A fitted model's guesses for possibly hypothetical materials (not calculations).

When dicalcium diarsenate [C2/m] is calculated with ML-HSE, the high-frequency dielectric constant is 2.8.

When Au11O24V3 [P1] is calculated with ML-r²SCAN, the high-frequency dielectric constant is 5.6.

When CsLiO [Pnma] is calculated with ML-r²SCAN, the optical dielectric constant calculated with r2SCAN is 3.3.

When Ca3FeGe2O8 [Pmc2_1] is calculated with ML-HSE06, on the structure from r²SCAN+U, the high-frequency dielectric constant is 3.2.